Values estimated by a neural network for real and hypothetical materials (not simulated directly)

crystal  space group  case  method  remark  result
In3Ag2  R-3m  neutral vacancy on the In sublattice, In-rich conditions  ML-DFT (r2SCAN)  -  formation energy E_f 0.42 eV
K16PdGe7Cl46(112)  I4/mmm  -  ML-r2SCAN+rVV10  -  γ_surf 0.20 J/m2
amorphous SiO2/HfO2 with an oxide layer of 75% Y and 25% Ag  -  -  ML-DFT (r2SCAN)  a learned potential made the glass; this method failed a lab check; the HfO2 is largely crystalline  Vt shift -0.705 V
lanthanum (La)  P63/mmc  Te at infinite dilution  ML-DFT (r2SCAN)  -  solution enthalpy referenced to the pure solute element -2.41 eV
ZnInNS  Pmn21  -  ML-r2SCAN+rVV10  without LO-TO splitting  top zone-centre optical mode 547 cm^-1
manganese metal (Mn)  I-43m  Pt at infinite dilution  ML-DFT (r2SCAN)  -  solution enthalpy referenced to the pure solute element -1.38 eV
Pt3Pd2Al4  C2/m  -  ML-r2SCAN+rVV10  -  predicted band gap 0.00 eV
RbGaTe2  C2/c  -  ML-HSEsol  without LO-TO splitting  top zone-centre optical mode 232 cm^-1
Y5ZnAl4  P4/mmm  -  ML-DFT (r2SCAN)  -  B0 65 GPa
Im-3 IrP3(110)/Fm-3m CrN(100) stack  -  -  ML-r2SCAN+rVV10 with HSE06 band edges  -  valence band discontinuity ΔEv (positive if higher in IrP3) 1.38 eV
MoN-terminated δ-MoN-structured MoN(11−20)–Co(0001) interface  -  -  ML-r2SCAN+rVV10  this method failed a lab check  reversible work per unit area to separate the interface into two free surfaces 3.61 J/m2
R-3m PtCoO2(0001)/I4/mcm CuAl2(101) junction, fit 3  -  -  ML-r2SCAN+rVV10  this method failed a lab check  work per unit area to separate the interface into two free surfaces 6.15 J/m2
strontium selenide (SrSe)  Fm-3m  -  ML-r2SCAN+rVV10  -  electron effective mass m* 0.38 m_e
amorphous Sr0.6Zn0.4O1 on GaN  -  -  ML-r2SCAN with hybrid band edges  a learned potential made the glass; this method failed a lab check  conduction band offset (Sr0.6Zn0.4O1 minus GaN) 0.64 eV
Ti3GeO8  Cmmm  -  ML-hybrid DFT (HSE06)  -  predicted band gap 3.05 eV
Mn3Sr gate on a-ZrO2  -  -  ML-DFT (r2SCAN)  a learned potential made the glass  W_sep (unrelaxed) 2.57 J/m2